FeNbO$_{2}$ (R$\bar{3}$m, rhombohedral) by ML-DFT (r2SCAN) -> mean-field transition temperature T$_{MF}$ 572 K